* IrNdP [I4₁md]: ML-r²SCAN sound velocity v_T (shear mode) 2.20 km s⁻¹
* Sr2In4Zn5 [Fmmm]: ML-r²SCAN sound velocity v_T (shear mode) 1.93 km s⁻¹
* Ti₂Si [Immm]: ML-r²SCAN sound velocity v_T (shear mode) 4.31 km s⁻¹
* CdNaKP₂O₇ [Pmc2₁]: ML-r²SCAN sound velocity v_T (shear mode) 2.76 km s⁻¹
* In2FeF6 [P21/c]: ML-r2SCAN+U sound velocity v_T (shear mode) 1.62 km s⁻¹
* MnHg2Se2S4 [Pc]: ML-r2SCAN+rVV10 sound velocity v_T (shear mode) 1.58 km s⁻¹
* HfTaP2 [Amm2]: ML-r²SCAN sound velocity v_T (shear mode) 3.09 km s⁻¹
* BiIn₉Te₃ [R3m]: ML-r2SCAN+rVV10 sound velocity v_T (shear mode) 1.34 km s⁻¹
* NbCaSr₂O₆ [P2₁/c]: ML-r²SCAN sound velocity v_T (shear mode) 3.40 km s⁻¹
* La₅CaTe₆ [C2/m]: ML-r2SCAN+rVV10 sound velocity v_T (shear mode) 2.06 km s⁻¹
* Mo₅VC₄ [P4/m]: ML-r²SCAN sound velocity v_T (shear mode) 4.46 km s⁻¹
* Au₉Ag₂In₆Y₂Ba₆ [P3m1]: ML-r²SCAN sound velocity v_T (shear mode) 1.35 km s⁻¹